| Compound | Space group | System | Theory | Result |
|---|---|---|---|---|
| Cd4ZnCa2Sb3P3 | Pnma, #62 | - | ML-r²SCAN+rVV10 | r2SCAN-BTE orientationally averaged lattice thermal conductivity at room temperature in the isotopically pure limit 1.24 W/mK |
| AlNaAs2S6 | Fdd2, #43 | calculated at 300 K | ML-r2SCAN meta-GGA | isotopically pure lattice thermal conductivity 1.08 W/mK |